Approximate values: calculated results with some random noise added.

The short answer is that the approximate r2SCAN grain boundary segregation free energy for the Al host with Sb solute at T = 400 K is -0.5 eV.
Next is F_O-F_O in hafnium silicate (HfSiO₄) (I4₁/amd) (remark: F_O–F_O(0) has rearranged away from the named sites; the host may rearrange around F_O–F_O(0)), where approximate HSE06 puts the metastable (+1/0) charge transition level below the CBM at about 3.57 eV.
For the boron dopant replacing silicon at site 1 of atomic plane 3 (coordinated by 4 Si) at the interface between silicon and amorphous Ni₀.₅₀Si₀.₅₀, sample 4, approximate r2SCAN (VASP, relaxed, k points: 4) gives the ΔE_seg (bulk reference) as -0.04 eV.
The short answer is that the approximate HSE06 migration barrier within the (0 0 1) plane for diffusion of the N_O-V_O complex in zinc oxide (ZnO) (singly positive) is about 1.95 eV.
In this work, the n-type SBH for the interface between Rh (001) and BaO-terminated BaTiO₃ (001) (remark: the interface didn't stay intact) at the approximate r2SCAN+rVV10 with HSE06 band edges level is 1.15 eV.
The shift in the Schottky barrier for electrons obtained with approximate r2SCAN (VASP, unrelaxed, cells: 2) for the B-for-Si substitution at plane 2, site 5 (4-fold coordinated by Si) in wide sample 6 of the a-Ti₀.₅₀Si₀.₅₀-on-Si contact is 0.0 eV.
The approximate r2SCAN result for the (+2/+1) charge transition level above the VBM of interstitial O in bixbyite In2O3 (Ia-3) is -0.5 eV.
Q: What is the approximate HSE06 energy change on moving the impurity from bulk silicon to the interface for the Na interstitial at the interface between Si₀.₅Ge₀.₅ and the Si(111) substrate (1.95·10¹⁴ at./cm²) (remark: the alloy is an ordered stand-in)? A: about -0.2 eV.
For the InₓAl₁₋ₓSb (x = 0.0625)–InAs₁₋ₓSbₓ (x = 0.0625) heterointerface, coherently strained to (001)-oriented GaSb, the CBO (second layer relative to the first layer) expected from approximate HSE06+SOC is -1.68 eV.
Within the approximate r2SCAN approximation, the (0/-1) charge transition level above the VBM for Si_C-Mg_C in diamond (carbon) takes the value 3.47 eV.
We consider the H interstitial at the interface between GaP and the Si(001) substrate (1.69·10¹⁴ at./cm²), for which the approximate HSE06 interfacial segregation energy relative to bulk GaP is about -0.30 eV.
